Estimates for ideal, clean interfaces

| Formula | Functional | Remark | Work of separation [J/m²] |
|---|---|---|---|
| tetragonal MgGeAs₂(001) grown on tetragonal CdSnAs₂(100) | ML-r2SCAN+rVV10 | - | 1.1 |
| tetragonal SeO₂(100) grown on SiO₂(101) [P4₁2₁2] | ML-r2SCAN+rVV10 | - | 2.1 |
| tetragonal Hf₃Ge₂(110) grown on cubic Ra(110) | ML-r2SCAN+rVV10 | - | 1.7 |
| cubic TmMg(100) grown on tetragonal WB(001) | ML-r2SCAN+rVV10 | - | 3.6 |
| cubic SrPd₂(111) grown on hexagonal Ti₂GaN(0001) | ML-r2SCAN+rVV10 | - | 2.7 |
| La(111)–Al-terminated AlB₂(0001) (aluminium diboride type) interface | ML-r2SCAN+rVV10 | this method has passed no lab check, and failed one on pairs that react | 2.4 |
| cubic Al(100) grown on tetragonal FePt(001) | ML-r2SCAN+rVV10 | - | 5.6 |
| cubic Th(100) grown on trigonal Ta₂C(101̄0) | ML-r2SCAN+rVV10 | - | 4.1 |
| rhombohedral Ni₃S₂(101̄1) grown on tetragonal MgGeP₂(001) | ML-r2SCAN+rVV10 | this method failed a lab check: work of separation | 1.5 |
| Au(111)–MgWO₄(1̄11) (wolframite type) interface | ML-r2SCAN+rVV10 | this method failed a lab check: a work of adhesion's change between two substrates | 0.5 |
| cubic Co₂FeGa(111) grown on trigonal Ag₂F(101̄0) | ML-r2SCAN+rVV10 | - | 2.4 |
| cubic Rh(110) grown on trigonal Si₃N₄(101̄0) | ML-r2SCAN+rVV10 | this method failed a lab check: work of separation | 2.8 |
| orthorhombic ScSi(010) grown on rhombohedral Y₆WO₁₂(112̄0) | ML-r2SCAN+rVV10 | this method failed a lab check: work of separation | 1.2 |
| cubic Y₂C₃(100) grown on hexagonal PtSn(101̄0) | ML-r2SCAN+rVV10 | - | 1.8 |
| hexagonal WC(101̄0) grown on cubic Ti₃AlC(110) | ML-r2SCAN+rVV10 | - | 5.4 |
| Fm-3m HfN(100) on P42/nmc ZrO2(100) | ML-r2SCAN+rVV10 | this method failed a lab check: work of separation | 1.8 |